Rough figures, taken from calculations and perturbed at random.

Result for a substitutional Ta impurity at the Hf site next to an O vacancy (Ta_{Hf}–V_{O}) in HfZrO₄ (Pc, alloy in an ordered configuration) (remark: some electrons of Ta_Hf(-3) may be the host's own), approximate DFT-HSE06 level, pair binding energy (energy released on pairing) for Ta_{Hf}⁻³ + V_{O}⁰ -> (Ta_{Hf}–V_{O})⁻³: 0.97 eV.
The approximate DFT-r2SCAN value of the pair binding energy (energy released on pairing) for Zr_{Y}⁺¹ + V_{O}⁺² -> (Zr_{Y}–V_{O})⁺³ for a substitutional Zr impurity at the Y site next to an O vacancy (Zr_{Y}–V_{O}) in cubic Y₂O₃ is -0.7 eV.
For a substitutional Zn impurity at the Al site next to an Al vacancy (Zn_{Al}–V_{Al}) in alpha-Al₂O₃ (remark: Zn_Al–v_Al can rearrange into a lower defect; v_Al can rearrange into a lower defect), we find the approximate DFT-r2SCAN pair binding energy (energy released on pairing) for Zn_{Al}⁻¹ + V_{Al}⁻¹ -> (Zn_{Al}–V_{Al})⁻² to be 0.08 eV.
Q: What is the approximate DFT-HSE06 pair binding energy (energy released on pairing) for Fermi level at the host's own trapped hole's level for a substitutional Al impurity at the Zr site next to a substitutional Al impurity at the Zr site (Al_{Zr}–Al_{Zr}) in monoclinic ZrO₂ (remark: the host may rearrange around Al_Zr–Al_Zr(+1); a lower state of Al_Zr–Al_Zr(+1) may be missing; the host may rearrange around Al_Zr(+1))? A: 2.43 eV.
For a substitutional Ca impurity at the Al site next to an Al vacancy (Ca_{Al}–V_{Al}) in AlN (remark: Ca_Al–v_Al can rearrange into a lower defect; v_Al can rearrange into a lower defect), approximate DFT-r2SCAN gives the pair binding energy (energy released on pairing) for Ca_{Al}⁻¹ + V_{Al}⁻² -> (Ca_{Al}–V_{Al})⁻³ as -0.17 eV.
